Task: estimate the ML-r²SCAN+rVV10 result for a film of K (110) on YVO₄ (110) (remark: this method failed a lab check).
Answer: interfacial work of separation 0.72 J/m^2

Task: estimate the ML-r2SCAN meta-GGA result for a dilute Pd solute in Zn (zinc metal) (Fm-3m, cubic).
Answer: heat of solution ΔH_sol from the pure element -0.98 eV

Task: estimate the ML-HSE06 with spin–orbit coupling result for In0.1875Al0.125Ga0.6875As0.875Sb0.125/In0.6875Al0.3125As0.625P0.375 on InP(001) (remark: this method failed a lab check).
Answer: valence-band offset (first layer minus the second layer) 0.43 eV

Q: What does ML-HSE06 hybrid DFT give for amorphous Te-Ge-Ga-Si (30 at.% Ge, 23 at.% Ga and 13 at.% Si, balance Te) (remark: a learned potential made the glass)?
A: The estimated electronic band gap ignoring tail states is 1.57 eV.

Task: estimate the ML-r²SCAN+rVV10 with HSE06 band edges result for an O dopant on a Sb site in CaMg₅Sb₄ (C2/m, monoclinic) (remark: further charges may be stable).
Answer: (+/0) donor level above the valence band 0.49 eV

Task: estimate the ML-r2SCAN meta-GGA result for SrAg₄Si₂ (Cmmm, orthorhombic).
Answer: estimated energy band gap 0.00 eV

Q: What does ML-r2SCAN meta-GGA give for BaPt₃Al₅ (Cmcm, orthorhombic)?
A: The ħω_p is 4.14 eV.

Q: What does ML-r2SCAN meta-GGA give for a (021) slab of Sc₄AsSe₂ (Cmcm, orthorhombic)?
A: The surface energy γ is 0.91 J/m^2.

Q: What does an ML model of the study of a defect (r²SCAN, against HSE06's band edges) give for the Ni interstitial in Bi₁₂SnO₂₀ (I23, cubic) (remark: further charges may be stable)?
A: The ΔEf of the defect at midgap under optimal growth conditions for its formation is 1.21 eV.

Task: estimate the ML-r2SCAN meta-GGA result for LiMnP (P4/nmm, tetragonal).
Answer: conduction-band effective mass 1.27 m0

Q: What does ML-r2SCAN meta-GGA give for CaZn₂O₃ (Pmn2₁, orthorhombic)?
A: The high-frequency dielectric constant is 3.84.

Task: estimate the ML-r2SCAN meta-GGA result for BiMgRuO₆ (P-31c, trigonal).
Answer: conduction-band effective mass 1.51 m0